Estimates from a network trained on simulations for materials that may not exist

formula  method  Gibbs free energy of grain boundary segregation [eV]
Cu-doped Au at 600 K  ML-r²SCAN  -0.15
B-doped Ti at 550 K  ML-r²SCAN  -0.40
Li in Ir at 650 K  ML-r²SCAN  -0.36
As-doped Pt at 600 K  ML-r²SCAN  -0.71
Cl-doped W at 500 K  ML-r²SCAN  -2.81
Zn-doped Co at 700 K  ML-r²SCAN  -0.15
Pd-doped Ta at 500 K  ML-r²SCAN  -0.55
Se-doped Ag at 600 K  ML-r²SCAN  -0.32
Tl in Cu at 700 K  ML-r²SCAN  -0.73
B-doped Al at 750 K  ML-r²SCAN  -0.77
I-doped W at 500 K  ML-r²SCAN  -2.38
Y-doped Co at 700 K  ML-r²SCAN  -1.50
P in Cu at 700 K  ML-r²SCAN  -0.85
La-doped W at 500 K  ML-r²SCAN  -2.69
Ru-doped Al at 700 K  ML-r²SCAN  -0.48
Fe in Pd at 850 K  ML-r²SCAN  -0.08
Ru-doped Ir at 600 K  ML-r²SCAN  -0.07
Au-doped Ni at 850 K  ML-r²SCAN  -0.59
In in Mo at 650 K  ML-r²SCAN  -0.92
In-doped Ti at 650 K  ML-r²SCAN  -0.23
Sn-doped Al at 850 K  ML-r²SCAN  -0.65
C-doped Ir at 600 K  ML-r²SCAN  -1.21
Sr-doped Pd at 800 K  ML-r²SCAN  -1.01
Sr-doped Rh at 900 K  ML-r²SCAN  -1.80